Output of a DFT surrogate for possibly hypothetical materials.

With ML-r2SCAN with HSE06 band edges, we obtain for Vac_Rb in RbOH (space group Pnma, #62) (growth conditions giving the lowest defect formation energy) (remark: further charges may be stable) a defect formation energy E^f for a mid-gap Fermi level of 0.34 eV.

Calculations on Sn_Zn in Sn2ZnBaP2Se10 (space group P4/nbm, #125) (growth conditions giving the lowest defect formation energy) with ML-r2SCAN with HSE06 band edges (remark: further charges may be stable) yield a defect formation energy E^f for a mid-gap Fermi level of 0.57 eV.

Calculations on interstitial H in HgZnTe2 (space group P-4m2) with an ML model of the study of a defect (r2SCAN+rVV10, against HSE06's band edges) (remark: further charges may be stable) yield a ΔEf of the defect at midgap under optimal growth conditions for its formation of 1.68 eV.

Calculations on Cl_i in WCaO4 (space group C2/m, #12) with an ML model of the study of a defect (r2SCAN, against HSE06's band edges) (remark: further charges may be stable) yield a ΔEf of the defect at midgap under optimal growth conditions for its formation of 1.77 eV.

Calculations on C_Cs in C2HCsN8 (space group Pc, #7) (growth conditions giving the lowest defect formation energy) with ML-r2SCAN with HSE06 band edges (remark: further charges may be stable) yield a defect formation energy E^f for a mid-gap Fermi level of 3.59 eV.

Calculations on H_i in In2Ag2TeSe3 (space group C2, #5) (growth conditions giving the lowest defect formation energy) with ML-r2SCAN+rVV10 with HSE06 band edges (remark: further charges may be stable) yield a defect formation energy E^f for a mid-gap Fermi level of 1.31 eV.

With ML-r2SCAN with HSE06 band edges, we obtain for Cu_Li in NbLiO3 (space group R3c, #161) (growth conditions giving the lowest defect formation energy) (remark: further charges may be stable) a defect formation energy E^f for a mid-gap Fermi level of -0.35 eV.

With ML-r2SCAN with HSE06 band edges, we obtain for Sr on Ag's site in NaAg3S2 (space group Fd-3m) (in the growth that favours it most) (remark: further charges may be stable) a defect formation energy E^f for a mid-gap Fermi level of 1.30 eV.

Calculations on Al_Si in Pr4Na5Si4O16F (space group I-4, #82) (growth conditions giving the lowest defect formation energy) with ML-r2SCAN with HSE06 band edges (remark: further charges may be stable) yield a defect formation energy E^f for a mid-gap Fermi level of 0.12 eV.

Calculations on F on S's site in Ag3PS4 (space group Pmn21) (in the growth that favours it most) with ML-r2SCAN with HSE06 band edges (remark: further charges may be stable) yield a defect formation energy E^f for a mid-gap Fermi level of 1.12 eV.

Calculations on N_O in TiPbO3 (space group P4mm, #99) (growth conditions giving the lowest defect formation energy) with ML-r2SCAN with HSE06 band edges (remark: further charges may be stable) yield a defect formation energy E^f for a mid-gap Fermi level of 2.36 eV.

With ML-r2SCAN+rVV10 with HSE06 band edges, we obtain for N_S in NiBi4S7 (space group C2/m, #12) (growth conditions giving the lowest defect formation energy) (remark: further charges may be stable) a defect formation energy E^f for a mid-gap Fermi level of 2.88 eV.

With an ML model of the study of a defect (r2SCAN+rVV10, against HSE06's band edges), we obtain for S_i in CdCu2GeTe3Se (space group Cm, #8) (remark: further charges may be stable) a ΔEf of the defect at midgap under optimal growth conditions for its formation of 1.99 eV.

Calculations on La_Y in YF3 (space group Pnma, #62) (growth conditions giving the lowest defect formation energy) with ML-r2SCAN with HSE06 band edges (remark: further charges may be stable) yield a defect formation energy E^f for a mid-gap Fermi level of 0.36 eV.

Calculations on Mo on V's site in LaV3O9 (space group P21/m) (in the growth that favours it most) with ML-r2SCAN with HSE06 band edges (remark: further charges may be stable) yield a defect formation energy E^f for a mid-gap Fermi level of -0.39 eV.

With ML-r2SCAN with HSE06 band edges, we obtain for Sn on Cu's site in Cu2Al2TeS3 (space group C2) (in the growth that favours it most) (remark: further charges may be stable) a defect formation energy E^f for a mid-gap Fermi level of 2.07 eV.

Calculations on Vac_Te in ThZn2Rb2TeS4 (space group Cmcm, #63) with an ML model of the study of a defect (r2SCAN, against HSE06's band edges) (remark: further charges may be stable) yield a ΔEf of the defect at midgap under optimal growth conditions for its formation of 1.34 eV.

With ML-r2SCAN with HSE06 band edges, we obtain for Te_Lu in Lu2Te3 (space group Fddd, #70) (growth conditions giving the lowest defect formation energy) (remark: further charges may be stable) a defect formation energy E^f for a mid-gap Fermi level of 1.79 eV.

With ML-r2SCAN with HSE06 band edges, we obtain for Li_Cd in SnCd2SiP4 (space group I-4, #82) (growth conditions giving the lowest defect formation energy) (remark: further charges may be stable) a defect formation energy E^f for a mid-gap Fermi level of 0.29 eV.

Calculations on interstitial H in YScWO6 (space group P-31c) (in the growth that favours it most) with ML-r2SCAN with HSE06 band edges (remark: further charges may be stable) yield a defect formation energy E^f for a mid-gap Fermi level of -0.08 eV.

Calculations on F_O in Ca8Si3SnO14F4 (space group P42cm, #101) (growth conditions giving the lowest defect formation energy) with ML-r2SCAN with HSE06 band edges (remark: further charges may be stable) yield a defect formation energy E^f for a mid-gap Fermi level of 0.52 eV.

Calculations on Vac_Rb in AlRbSiO4 (space group Pna21, #33) (growth conditions giving the lowest defect formation energy) with ML-r2SCAN with HSE06 band edges (remark: further charges may be stable) yield a defect formation energy E^f for a mid-gap Fermi level of 0.23 eV.

With ML-r2SCAN with HSE06 band edges, we obtain for Vac_F in GdBaF5 (space group C2/c, #15) (growth conditions giving the lowest defect formation energy) (remark: further charges may be stable) a defect formation energy E^f for a mid-gap Fermi level of -1.86 eV.

With ML-r2SCAN+rVV10 with HSE06 band edges, we obtain for Mg_In in In2AgAsS2 (space group I-4m2, #119) (growth conditions giving the lowest defect formation energy) (remark: further charges may be stable) a defect formation energy E^f for a mid-gap Fermi level of 1.37 eV.